Surrogate-model predictions

With ML-predicted r2SCAN+rVV10, we obtain for a film of LaSF(101) [P4/nmm] on ZrOS(100) [P213] a work of separation of 1.49 J/m^2.
With ML-predicted r2SCAN+rVV10, we obtain for a film of ZrGe(001) [Pnma] on ScVO4(100) [I41/amd] (remark: this method failed a lab check: work of separation) a work of separation of 0.89 J/m^2.
Calculations on I4/mmm Pa(110) on P6422 TaSi2(0001) with ML-predicted r2SCAN+rVV10 yield a work of separation of 3.86 J/m^2.
With ML-predicted r2SCAN+rVV10, we obtain for a film of Ti2O(01-11) [P-3m1] on TlBiTe2(01-12) [R-3m] (remark: this method failed a lab check: work of separation) a work of separation of 1.54 J/m^2.
Calculations on a film of Ta2Ni(110) [I4/mcm] on LaMg(111) [Pm-3m] with ML-predicted r2SCAN+rVV10 yield a work of separation of 3.14 J/m^2.
Calculations on P63/mmc Ru(0001) on F-43m AlAs(110) with ML-predicted r2SCAN+rVV10 (remark: this method failed a lab check: work of separation) yield a work of separation of 2.55 J/m^2.
Calculations on P-6m2 WC(10-10) on C2/m Ni3Sn4(100) with ML-predicted r2SCAN+rVV10 yield a work of separation of 3.4 J/m^2.
Calculations on a film of Rh(100) [Fm-3m] on ZrRh3(111) [Pm-3m] with ML-predicted r2SCAN+rVV10 yield a work of separation of 4.86 J/m^2.